# Surrogate-model predictions for real and hypothetical materials (not simulated directly)

Calculations on La0.5Bi0.5Al0.75Sc0.25O3/Ba0.5Sr0.5TiO3 on KTa0.25Sb0.75O3(001) with an ML model of a dielectric-dependent hybrid+SOC (remark: this method failed a lab check) yield an electron barrier from the first layer into the second of -1.11 eV.

Calculations on β-Al0.75In0.25GaO3/β-Al0.25In0.5Ga1.25O3, pseudomorphic on β-Al1.5In0.25Ga0.25O3(001) with an ML model of a dielectric-dependent hybrid+SOC (remark: this method failed a lab check) yield a hole barrier from the first layer into the second of -0.26 eV.